Estimated by a model fitted to DFT

ScN (100) covered by ScSb (100) by ML-r2SCAN+rVV10 (remark: this method failed a lab check: work of separation) → work of separation W_sep 0.78 J m⁻²
CuBr (110) covered by Na₂HgO₂ (001) by ML-r2SCAN+rVV10 → work of separation W_sep 0.21 J m⁻²
InN (0001)B covered by TiN (100) by ML-r2SCAN+rVV10 (remark: this method failed a lab check: work of separation) → work of separation W_sep 2.57 J m⁻²
ZnV₂O₆ (001) covered by Nb₃B₂ (100) by ML-r2SCAN+rVV10 (remark: this method failed a lab check: work of separation) → work of separation W_sep 2.35 J m⁻²
Sr₃SnO (100) covered by Mo₃Ga (111) by ML-r2SCAN+rVV10 → work of separation W_sep 2.25 J m⁻²
P6/mmm YSi2(10-11) on Fm-3m NbC(100) by ML-r2SCAN+rVV10 → work of separation W_sep 1.43 J m⁻²
Sr₃P₂O₈ (0001) covered by ErMg (111) by ML-r2SCAN+rVV10 (remark: this method failed a lab check: work of separation) → work of separation W_sep 1.51 J m⁻²
SrF₂ (111) covered by Cu₃Au (111) by ML-r2SCAN+rVV10 (remark: this method failed a lab check: work of separation) → work of separation W_sep 0.47 J m⁻²
Ag₂GeO₃ (010) covered by TeO₃ (01-12) by ML-r2SCAN+rVV10 → work of separation W_sep 1.53 J m⁻²
Ge₂As₂Te₅ (0001) covered by CdAs₂ (100) by ML-r2SCAN+rVV10 → work of separation W_sep 0.48 J m⁻²
Ca(111) on ZrSi(111) (FeB structure) by ML-r2SCAN+rVV10 (remark: this method has passed no lab check, and failed one on pairs that react) → work of separation W_sep 1.85 J m⁻²
MnO (100) covered by FeB (110) by ML-r2SCAN+rVV10 (remark: this method failed a lab check: work of separation) → work of separation W_sep 1.57 J m⁻²
R-3m PdCoO2(0001) on R-3m B13C2(01-12) by ML-r2SCAN+rVV10 → work of separation W_sep 4.82 J m⁻²
Ti₅Te₄ (100) covered by ErMg (110) by ML-r2SCAN+rVV10 → work of separation W_sep 1.46 J m⁻²
Sm₂O₂S (01-11) covered by RbLuS₂ (10-11) by ML-r2SCAN+rVV10 → work of separation W_sep 0.63 J m⁻²
Pnma HfSi(110) on P4/mbm KAlF4(001) by ML-r2SCAN+rVV10 (remark: this method failed a lab check: work of separation) → work of separation W_sep 0.45 J m⁻²
P63/mmc Ti2GaN(0001) on C2/c NdNbO4(22-1) by ML-r2SCAN+rVV10 (remark: this method failed a lab check: work of separation) → work of separation W_sep 2.65 J m⁻²
P4/mcc TaTe4(100) on Fd-3m LiGa(100) by ML-r2SCAN+rVV10 → work of separation W_sep 1.03 J m⁻²
InN (0001)A covered by PtAl (111) by ML-r2SCAN+rVV10 (remark: this method failed a lab check: work of separation) → work of separation W_sep 3.6 J m⁻²
ScTe (10-10) covered by CoPt (001) by ML-r2SCAN+rVV10 → work of separation W_sep 1.69 J m⁻²
Ga₂AsP (100) [zincblende (110)] covered by cubic HfO₂ (110) by ML-r2SCAN+rVV10 → work of separation W_sep 1.05 J m⁻²
cubic CdS (110) covered by Zn₂SnO₄ (010) [spinel (110)] by ML-r2SCAN+rVV10 → work of separation W_sep 1.4 J m⁻²
AgMg(110) on Y2SiO5(001) (X2 oxyorthosilicate structure) by ML-r2SCAN+rVV10 (remark: this method failed a lab check: a work of adhesion's change between two substrates) → work of separation W_sep 0.94 J m⁻²
YbPd (111) covered by Hf₅Ge₃ (0001) by ML-r2SCAN+rVV10 → work of separation W_sep 3.79 J m⁻²